ML-r2SCAN meta-GGA gives CuSCN in R3m an electronic part of the relative permittivity (εel) of 4.48.
ML-HSE06 hybrid DFT predicts that orthorhombic GdYH2O2 in Pmc2_1 has an electronic part of the relative permittivity (εel) of 4.45.
ML-r2SCAN meta-GGA predicts that triclinic Ti4BeAlFeW2O18 in P-1 has an electronic part of the relative permittivity (εel) of 5.99.
ML-r2SCAN and HSE06 predicts that monoclinic Al32O47 in P2 has an electronic part of the relative permittivity (εel) of 2.95.
ML-r2SCAN meta-GGA gives tetragonal Ba2CaSi4B2S14 in I-42m an electronic part of the relative permittivity (εel) of 4.51.
ML-r2SCAN meta-GGA predicts that orthorhombic CuYSnS3 in Cmc2_1 has an electronic part of the relative permittivity at the r²SCAN level of 8.9.
ML-HSE06 hybrid DFT predicts that rhombohedral Ga2V4S7 in R3m has an electronic part of the relative permittivity (εel) of 8.3.
ML-HSE06 hybrid DFT predicts that orthorhombic LiNO3·3H2O in Cmcm has an electronic part of the relative permittivity (εel) of 2.18.
ML-HSE06 hybrid DFT predicts that orthorhombic BaNb2O4 in Pbcm has an electronic part of the relative permittivity (εel) of 7.88.
ML-HSE06 hybrid DFT gives monoclinic TlLuGeS3 in P2_1/m an electronic part of the relative permittivity (εel) of 7.34.
ML-HSE06, on the structure from r2SCAN+U predicts that Ba2PO4 in P21/c has a high-frequency dielectric constant (HSE06) of 3.11.
ML-HSE06 hybrid DFT predicts that monoclinic GeNb2O7 in Cm has an electronic part of the relative permittivity (εel) of 4.32.
ML-r2SCAN meta-GGA predicts that tetragonal Cu2CdGeS4 in I-4 has an electronic part of the relative permittivity at the r²SCAN level of 8.4.
ML-HSE06 hybrid DFT predicts that cavoite (CaV3O7) has an electronic part of the relative permittivity (εel) of 3.46.
ML-HSE06 hybrid DFT gives orthorhombic LaAg2F11 in Ibam an electronic part of the relative permittivity (εel) of 2.99.
ML-HSE06 hybrid DFT predicts that triclinic ZnAl2Se3Te in P1 has an electronic part of the relative permittivity (εel) of 6.02.
ML-r2SCAN and r2SCAN+rVV10 gives cubic Ca3AsBr3 in Pm-3m an electronic part of the relative permittivity (εel) of 4.37.
ML-r2SCAN and HSE06 predicts that double perovskite Sr2TmRuO6 has an electronic part of the relative permittivity (εel) of 4.81.
ML-r2SCAN meta-GGA gives orthorhombic PbSc2S4 in Pnma an electronic part of the relative permittivity (εel) of 8.4.
ML-HSE06 hybrid DFT gives orthorhombic LaHfSbO6 in P2_12_12_1 an electronic part of the relative permittivity (εel) of 3.76.
ML-HSE06, on the structure from r2SCAN gives monoclinic La2MgZrO6 in P2_1/c an electronic part of the relative permittivity (εel) of 4.17.
ML-r2SCAN meta-GGA predicts that tetragonal LiScO2 in P4/nmm has an electronic part of the relative permittivity at the r²SCAN level of 3.93.
ML-r2SCAN meta-GGA gives orthorhombic LaVCuAgS4 in Fmm2 an electronic part of the relative permittivity at the r²SCAN level of 9.5.
ML-HSE06 hybrid DFT gives rhombohedral Sr3NiPtO6 in R-3c an electronic part of the relative permittivity (εel) of 4.17.
ML-HSE06 hybrid DFT gives Ba2Be7Sn3As3P7 in I212121 an electronic part of the relative permittivity (εel) of 9.7.
ML-r2SCAN and PBEsol+U predicts that monoclinic AgSbTiS4 in Cm has an electronic part of the relative permittivity (εel) of 16.0.
ML-r2SCAN+U+rVV10 and HSE06 gives orthorhombic FrRb3Mo2Cl12 in Ibam an electronic part of the relative permittivity (εel) of 3.04.
ML-r2SCAN and r2SCAN+rVV10 predicts that C12H12Br2AlN2O2 in P-1 has an electronic part of the relative permittivity (εel) of 3.07.
ML-r2SCAN meta-GGA gives BeZnHg2Se4 in P-43m an electronic part of the relative permittivity at the r²SCAN level of 8.5.
ML-r2SCAN meta-GGA gives Au2Al4S9 in P-3c1 an electronic part of the relative permittivity (εel) of 10.2.
ML-HSE06 hybrid DFT predicts that trigonal SrMg2BiSb in P3m1 has an electronic part of the relative permittivity (εel) of 9.4.
ML-r2SCAN and HSE06 predicts that orthorhombic K2In2SnO6 in Ima2 has an electronic part of the relative permittivity (εel) of 3.25.